# Machine-learning estimates

Within ML-r2SCAN meta-GGA, Ta5Ge3 (P63/mcm) is found to have an α$_V$/3 at 300 K of 7 10⁻⁶/K.
Within ML-r2SCAN meta-GGA, ZrGa$_2$/CdZnTe$_2$ (001) is found to have a γ$_{int}$ of 0.6 J/m^2.
Ag$_3$Mg$_2$(PO$_4$)$_3$ (#15) was studied in ML-r2SCAN meta-GGA (remark: without LO-TO splitting), where its highest-frequency Γ mode without LO–TO splitting equals 1099 cm⁻¹.
Within ML-r2SCAN with HSE06 band edges, ReSi/diamond (110) (remark: this method failed a lab check) is found to have an electron injection barrier of 4.5 eV.
PdSn$_4$/ZnSe (001) was studied in ML-r2SCAN with HSE06 band edges (remark: this method failed a lab check), where its electron injection barrier equals 1.0 eV.
Si$_{16}$O$_{31}$ (#5) was studied in ML-r2SCANh (remark: without LO-TO splitting), where its highest-frequency Γ mode without LO–TO splitting equals 1309 cm⁻¹.
Within an ML model of the study of adsorption in HSE06 (starting from r2SCAN's structures), a SrCa$_6$Mg(120) slab (#38) is found to have a HSE06-calculated hydrogen adsorption energy ΔE_H of -0.8 eV.
Within ML-r2SCAN meta-GGA, a V$_6$C$_2$Pt(111) slab (#38) is found to have a surface formation energy of 2.8 J/m^2.
Within ML-r2SCAN+rVV10, K$_3$CIr$_3$ (#58) is found to have a bulk modulus B of 52 GPa.
Within ML-r2SCAN+rVV10, Re(0001) on Ta3N5(011) (pseudobrookite structure) (remark: this method failed a lab check) is found to have a W$_{sep}$ of 2.2 J/m^2.
GeGaIO$_6$ (#149) was studied in ML-r2SCAN meta-GGA, where its enthalpy of formation equals -1.2 eV per atom.
Within ML-r2SCAN and r2SCAN+rVV10, Ba$_2$AlTaS$_6$ (#166) is found to have an ε$_s$ of 43.
Within ML-r2SCAN+rVV10, R-3m Bi2Se3(0001) on C2/m SbSe2(100) (remark: this method failed a lab check) is found to have a W$_{sep}$ of 0.3 J/m^2.
a Cr$_3$Al(111) slab (#221) was studied in an ML model of the study of adsorption in HSE06+D4 (starting from r2SCAN's structures), where its H adsorption energy (HSE06+D4) equals -1.1 eV.
Th$_3$Zr$_3$As$_3$N$_5$ (#2) was studied in ML-HSE06 hybrid DFT, where its predicted band gap equals 0.6 eV.
Within ML-r2SCAN meta-GGA, the (211) surface of Sm3GaSe (Pm-3m) is found to have a work function Φ of 2.9 eV.
HfIn$_4$Co$_2$Rh$_5$Au$_6$ (#123) was studied in ML-r2SCAN meta-GGA, where its predicted band gap equals 0.0 eV.
Si$_{0.53}$W$_{0.32}$Al$_{0.15}$O$_{2.245}$ glass was studied in ML-r2SCAN with HSE06's shift (remark: a learned potential made the glass; this method failed a lab check), where its predicted Tauc gap equals 4.5 eV.
Within ML-r2SCAN+rVV10 with HSE06 band edges, ML SnSe in contact with CoSi$_2$ (110) (remark: this method failed a lab check) is found to have an electron injection barrier of 0.9 eV.
CsGaPo$_2$ (#140) was studied in ML-r2SCAN meta-GGA, where its average lattice thermal conductivity κ$_L$ at 300 K without isotope scattering (Boltzmann transport equation, r2SCAN) equals 1.0 W/(m K).
Ge$_{38}$S$_{38}$Te$_{24}$ glass was studied in ML-r2SCAN+rVV10 (remark: a learned potential made the glass), where its energy of formation from the elements equals -0.1 eV per atom.
Within ML-HSE06 hybrid DFT, a vacancy on the H sublattice in Na$_2$HPO$_3$·H$_2$O (#14) (remark: further charges may be stable) is found to have an acceptor ionization energy (0/-1) of 1.9 eV.
Within ML-r2SCAN meta-GGA, Ag2AlSn (P4/mmm) is found to have a bulk modulus B of 81 GPa.
Within ML-r2SCAN meta-GGA, NiAs on InGaAs2(110) is found to have a γ$_{int}$ of 0.8 J/m^2.